Estimated by a model fitted to DFT

When Cd on B's site next to Si on As's site in cubic BAs (F-43m) is calculated with estimated DFT-HSE06, the binding energy of the complex (isolated defects minus complex) for neutral pair from neutral constituents is 0.97 eV.
When a substitutional Mn impurity at the Ga site paired with a substitutional Mn impurity at the Ga site (Mn_Ga–Mn_Ga) in hexagonal GaN is calculated with ML-estimated DFT-HSE06, the binding energy of the complex (isolated defects minus complex) for Fermi energy at the conduction band edge is -0.23 eV.
When a substitutional Ge impurity at the Si site paired with a vacant O site (Ge_Si–Va_O) in orthorhombic Si2N2O (Cmc21) is calculated with estimated DFT-HSE06, the binding energy of the complex (isolated defects minus complex) for Ge_Si^{0} + Va_O^{0} ⇌ (Ge_Si–Va_O)^{0} is 1.32 eV.
When a substitutional Te impurity at the O site paired with a Cu interstitial defect (Te_O–Cu_i) in alpha-quartz SiO2 is calculated with ML-predicted DFT-HSE06 (remark: shallow levels aren't counted), the (+3/+2) CTL above the VBM is 0.31 eV.
We ran ML-DFT-HSE06 on Zn on Si's site next to interstitial Na in diamond cubic Si (Fd-3m) (remark: shallow levels aren't counted) and found that its (0/-1) CTL above the VBM is 0.26 eV.
We ran ML-DFT-HSE06 on a substitutional Sr impurity at the Hf site paired with a H interstitial defect (Sr_Hf–H_i) in zircon-type HfSiO4 and found that its binding energy of the complex (isolated defects minus complex) for Fermi energy at the valence band edge is -0.02 eV.
When a substitutional Ag impurity at the In site paired with a H interstitial defect (Ag_In–H_i) in monoclinic InGaZnO4 (P2/m) (modeled as an ordered alloy) is calculated with ML-predicted DFT-HSE06 (remark: shallow levels aren't counted), the (0/-1) CTL below the CBM is 1.99 eV.
We ran ML-estimated DFT-HSE06 on a substitutional B impurity at the Al site paired with a substitutional F impurity at the As site (B_Al–F_As) in B3 AlAs and found that its binding energy of the complex (isolated defects minus complex) for neutral pair from neutral constituents is 0.46 eV.
When a vacant Si site paired with a Li interstitial defect (Va_Si–Li_i) in β-Si3N4 (P63/m) is calculated with estimated DFT-HSE06, the binding energy of the complex (isolated defects minus complex) for Va_Si^{-1} + Li_i^{+1} ⇌ (Va_Si–Li_i)^{0} is 2.26 eV.
We ran estimated DFT-HSE06 on a substitutional P impurity at the Si site paired with a Cr interstitial defect (P_Si–Cr_i) in 4H-SiC and found that its binding energy of the complex (isolated defects minus complex) for P_Si^{+1} + Cr_i^{+1} ⇌ (P_Si–Cr_i)^{+2} is -0.33 eV.
When a substitutional In impurity at the Ga site paired with a H interstitial defect (In_Ga–H_i) in zincblende GaP (F-43m) is calculated with ML-estimated DFT-HSE06, the binding energy of the complex (isolated defects minus complex) for Fermi energy at the conduction band edge is 0.09 eV.
When migration of the As interstitial in β-Ga2O3 (charge state +1) is calculated with estimated DFT-r2SCAN, the migration barrier is 0.6 eV.